Estimated by a model fitted to DFT

crystal, functional, remark, ideal work of separation [J/m²]
orthorhombic Ca2Ge(100)/tetragonal CaMoO4(101), ML-estimated r2SCAN+rVV10, -, 1.1
Pm-3m TmMg(110) on R-3m Sb(0001), ML-estimated r2SCAN+rVV10, -, 1.5
hexagonal WC(10-11)/orthorhombic YCuS2(001), ML-estimated r2SCAN+rVV10, this method failed a lab check: work of separation, 1.4
cubic TiC(100)/rutile-type IrO2(110), ML-estimated r2SCAN+rVV10, -, 3.2
monoclinic TaSb2(001)/pyrite-type PdSb2(110), ML-estimated r2SCAN+rVV10, -, 2.3
Pm-3m TmIn3(110) on P-6m2 TaN(10-10), ML-estimated r2SCAN+rVV10, -, 1.9
NaCl-type InTe(110)/tetragonal Ta2B(101), ML-estimated r2SCAN+rVV10, -, 2.3
hexagonal CuS(0001)/trigonal IrGe4(10-11), ML-estimated r2SCAN+rVV10, -, 1.5
W(110)/CuAl2-structured Ni2B(101), ML-estimated r2SCAN+rVV10, "this method has passed no lab check, and failed one on pairs that react", 5.1
hexagonal Ti2InN(0001)/rhombohedral KLaO2(10-14), ML-estimated r2SCAN+rVV10, this method failed a lab check: work of separation, 0.8
hexagonal BaAg5(0001)/layered hexagonal MgMoN2(0001), ML-estimated r2SCAN+rVV10, this method failed a lab check: work of separation, 2.1
CsCl-type TbMg(110)/zircon-type HfSiO4(101), ML-estimated r2SCAN+rVV10, this method failed a lab check: work of separation, 1.9